Estimates, from a fitted model

Columns: ML-estimated static dielectric constant; ML-estimated shear modulus [GPa]; ML-estimated heat of formation [eV/at.]; ML-estimated band gap [electronvolts]
Ag$_3$SbS$_4$ = 10.0, 11.7, -0.17, 1.47
Ca0.82Fe0.18O = 12.6, 67, -2.9, 2.89
AsRuO$_4$ = 10.7, 53, -1.2, 1.24
YCuO$_3$ = 12.2, 60, -2.3, 1.67
SrLa$_7$Mg$_5$Nb$_3$O$_{24}$ = 25.6, 77, -3.4, 3.98
Ba$_2$Mn(BO$_3$)$_2$ = 11.2, 40.2, -2.9, 4.28
Sr$_3$CoNb$_2$O$_9$ = 31.9, 72, -3.0, 2.39
K$_2$GeO$_3$ = 7.1, 21.0, -2.1, 4.83
Sr$_3$Ta$_2$ZnO$_9$ = 32.2, 64, -3.1, 4.47
Ca$_{0.21}$Sr$_{0.79}$MnO$_3$ (Pnma, orthorhombic) = 41.9, 93, -2.6, 1.70
CrGaO$_3$ = 15.6, 109, -2.3, 3.14
Ba$_{2.97}$Sr$_{0.03}$V$_2$O$_8$ (R$\bar{3}$m, rhombohedral) = 15.1, 33.0, -3.1, 3.70
NaCuNbO$_4$ = 14.8, 43.1, -2.2, 2.34
TaAlCuO5 = 13.5, 70, -2.6, 2.82
CaGd$_2$MnO$_6$ = 19.8, 76, -3.2, 2.34
HfBiF$_7$ = 16.6, 26.4, -3.2, 5.18
Ba$_2$LaAsO$_6$ = 19.7, 53, -2.9, 4.59
Lu$_4$CuC$_7$N$_{13}$ = 9.0, 30.6, -0.64, 2.84
La$_2$Zr$_2$SiO$_9$ = 18.2, 62, -3.7, 5.36
SrGa$_2$N$_2$O$_7$ = 6.5, 18.4, -1.5, 3.75
Ba$_{1.94}$Ca$_{0.06}$La$_{0.036}$NbInO$_{6.054}$ = 30.8, 82, -3.0, 3.64
Ca$_3$LaNb$_3$O$_{12}$ (R$\bar{3}$, rhombohedral) = 33.5, 63, -3.3, 4.25
Ba2NiGe2O7 = 9.0, 36.9, -2.4, 4.14
Fe$_3$InO$_{11}$V$_2$ = 13.8, 46.6, -2.0, 1.77